Estimates, from a fitted model

Columns: ML-estimated band gap E_g [eV]; ML-estimated average atomic volume [Å³]; ML-estimated polycrystalline shear modulus [GPa]; ML-estimated formation enthalpy [eV per atom]; ML-estimated bulk modulus [GPa]
AsOsP: 1.0 15.64 139 -0.43 189
CsAlS2: 4.7 29.9 9.9 -1.60 21.5
PbTe0.495F0.005Se0.35S0.15: 0.32 30.5 24.5 -0.42 45.6
B0.95Al0.05 (space group R-3m, rhombohedral): 1.8 7.57 178 -0.07 204
BN0.98S0.02: 5.8 7.65 218 -1.34 231
NaLaIn3.84Ga0.16Se8: 1.9 26.9 17.6 -1.04 38.6
Cs2BiAgBr5.12I0.88: 2.2 37.3 8.7 -1.22 22.2
GaSb0.96Bi0.04: 0.57 28.7 32.6 -0.21 56